Approximate values: calculated results with some random noise added.

The approximate DFT-HSE06 prediction for the migration barrier in the (0 0 1) plane of La migration by the interstitial mechanism in LiTaO3 (R3c, rhombohedral, charge +3) is 5.29 eV.
Estimated E_m (3D) for P_i migration in bixbyite indium oxide (q=+5) (remark: r2SCAN's barrier changed by -0.57 eV from the smaller supercell to the larger, so it may not be converged in the cell's size) (approximate DFT-r2SCAN): about 2.42 eV.
Within approximate DFT-HSE06, the E_m (3D) for Ar_i migration in zinc selenide (q=0) comes to 0.5 eV.
In the case of He_i migration in silver, the E_m (3D) from approximate DFT-r2SCAN is 0.11 eV.
For Mo_i migration in rutile germanium dioxide (q=+5, unpaired electrons: 1) (remark: r2SCAN's barrier changed by +0.49 eV from the smaller supercell to the larger, so it may not be converged in the cell's size), the E_mig along [0 1 0] at the approximate DFT-HSE06 level of theory is 2.82 eV.
Within the approximate DFT-r2SCAN approximation, the E_m (3D) for Ni_i migration in bixbyite scandium oxide (q=+2, unpaired electrons: 2) takes the value about 1.68 eV.
Within approximate DFT-r2SCAN, the E_mig along [0 0 1] for Mg_i migration in zircon-type ZrSiO4 (q=+2) comes to 0.50 eV.
The short answer is that the approximate DFT-HSE06 migration barrier in the (0 0 1) plane for Cl migration by the interstitial mechanism in TiO2 (I41/amd, anatase, charge -1) is about 0.38 eV.
With approximate DFT-r2SCAN, the E_m (3D) for vacancy-assisted diffusion of substitutional Re on Pt sites in platinum is about 3.13 eV.
Our approximate DFT-r2SCAN estimate of the migration barrier in the (0 0 1) plane for C migration by the vacancy mechanism in TaN (P-6m2, WC-type, on N's site, paired with a vacancy of N) is 4.7 eV.
Modelling vacancy-assisted diffusion of substitutional Cl on O sites in garnet YAG (q=+1) (remark: At the highest saddle the closed shell isn't the lowest electronic state) with approximate DFT-r2SCAN, one finds that the E_m (3D) is about 3.35 eV.
